Machine-learning estimates, not calculations

ML-estimated DFT-HSE06 predicts that a tellurium substitutional on silicon adjacent to a vacancy on the silicon sublattice in 4H-SiC has a binding energy E_b ((Te(Si)–V(Si)) (q = -2) from Te(Si) (q = 0) + V(Si) (q = -2), isolated defects minus complex) of 2.8 eV.
ML-DFT-HSE06 predicts that a fluorine substitutional on oxygen adjacent to a chlorine interstitial in baddeleyite (ZrO2) has a binding energy E_b (neutral defects, isolated defects minus complex) of 2.06 eV.
ML-predicted DFT-HSE06 predicts that phosphorus on a lattice site adjacent to a manganese interstitial in c-Si has a binding energy E_b (neutral defects, isolated defects minus complex) of 0.38 eV.
ML-estimated DFT-HSE06 predicts that Fe migration by the vacancy mechanism in ZnO in P63mc (wurtzite, on Zn's site, paired with a vacancy of Zn, charge -1) has a migration barrier of 1.15 eV.
ML-estimated DFT-HSE06 gives Hf on Zn's site next to Y on Zn's site in zinc-blende ZnS in F-43m (remark: shallow levels aren't counted) an E(3+/2+) - E_VBM of 2.01 eV.
estimated DFT-HSE06 predicts that a manganese substitutional on aluminum adjacent to a potassium interstitial in wurtzite AlN has a binding energy E_b (neutral defects, isolated defects minus complex) of 4.2 eV.
ML-predicted DFT-HSE06 gives an yttrium substitutional on gallium adjacent to a native gallium interstitial in wurtzite GaN in P63mc, No. 186 a binding energy E_b (neutral defects, isolated defects minus complex) of 0.36 eV.
ML-estimated DFT-HSE06 predicts that Mn on Hf's site next to interstitial Na in HfO2 in Pca21 (remark: shallow levels aren't counted) has an E(2+/+) - E_VBM of 1.08 eV.
ML-estimated DFT-HSE06 predicts that a lutetium substitutional on hafnium adjacent to a nitrogen substitutional on oxygen in hafnium zirconium oxide HfZrO4 in Pc, No. 7 (an ordered alloy) (remark: shallow levels aren't counted) has an E(3+/2+) - E_VBM of 1.34 eV.
ML-predicted DFT-HSE06 gives Si migration by the interstitial mechanism in LiTaO3 in R3c (rhombohedral, charge +4) a migration barrier of 2.67 eV.
ML-predicted DFT-HSE06 predicts that an arsenic substitutional on germanium adjacent to a cadmium substitutional on germanium in rutile GeO2 has a binding energy E_b ((As(Ge)–Cd(Ge)) (q = +1) from As(Ge) (q = +1) + Cd(Ge) (q = 0), isolated defects minus complex) of 0.39 eV.
ML-estimated DFT-r2SCAN predicts that palladium hopping between interstitial positions in β-Ga2O3 in C2/m, No. 12 (q = 0) has a migration barrier of 0.4 eV.
estimated DFT-HSE06 gives a selenium substitutional on oxygen adjacent to a titanium substitutional on aluminum in alpha-Al2O3 (remark: shallow levels aren't counted) an E(3+/2+) - E_VBM of 0.96 eV.
ML-predicted DFT-HSE06 predicts that a boron substitutional on silicon adjacent to a cobalt substitutional on germanium in zinc-blende SiGe (an ordered alloy) has a binding energy E_b ((B(Si)–Co(Ge)) (q = 0) from B(Si) (q = -1) + Co(Ge) (q = +1), isolated defects minus complex) of 0.51 eV.
ML-predicted DFT-HSE06 predicts that a beryllium interstitial adjacent to a chlorine interstitial in diamond (C) (remark: shallow levels aren't counted) has an E(0/−) - E_VBM of 4.96 eV.
ML-predicted DFT-HSE06 predicts that Si on Ga's site next to W on Ga's site in zinc-blende GaP in F-43m has a binding energy E_b ((Si(Ga)–W(Ga)) (q = +1) from Si(Ga) (q = +1) + W(Ga) (q = 0), isolated defects minus complex) of 0.07 eV.
ML-DFT-HSE06 gives a carbon substitutional on oxygen adjacent to a lutetium substitutional on silicon in quartz (SiO2) in P3221, No. 154 a binding energy E_b ((C(O)–Lu(Si)) (q = +3) from C(O) (q = +2) + Lu(Si) (q = +1), isolated defects minus complex) of 5.08 eV.
ML-estimated DFT-r2SCAN predicts that diffusion of rhodium-site phosphorus via rhodium vacancies in fcc Rh in Fm-3m, No. 225 has a migration barrier of 1.23 eV.
ML-predicted DFT-HSE06 predicts that interstitial Mn next to interstitial Na in 2H-WSe2 in P63/mmc (remark: shallow levels aren't counted) has an E_CBM - E(2+/+) of 0.5 eV.
ML-estimated DFT-r2SCAN predicts that silicon hopping between interstitial positions in zinc-blende BAs in F-43m, No. 216 (q = +1) has a migration barrier of 1.65 eV.
ML-DFT-HSE06 gives a sodium substitutional on boron adjacent to a tantalum substitutional on boron in c-BN (remark: shallow levels aren't counted) an E(−/2−) - E_VBM of 5.28 eV.
ML-predicted DFT-HSE06 predicts that Al on La's site next to Te on O's site in hexagonal La2O3 in P-3m1 (remark: shallow levels aren't counted) has an E(4+/2+) - E_VBM of 1.36 eV.
surrogate DFT-HSE06 predicts that a lanthanum substitutional on molybdenum adjacent to a carbon interstitial in molybdenite (MoS2) in P63/mmc, No. 194 has a binding energy E_b ((La(Mo)–C(i)) (q = +1) from La(Mo) (q = -1) + C(i) (q = +2), isolated defects minus complex) of 1.41 eV.
ML-estimated DFT-HSE06 gives an iron substitutional on magnesium adjacent to a fluorine interstitial in periclase (MgO) a binding energy E_b ((Fe(Mg)–F(i)) (q = -2) from Fe(Mg) (q = -1) + F(i) (q = -1), isolated defects minus complex) of -0.18 eV.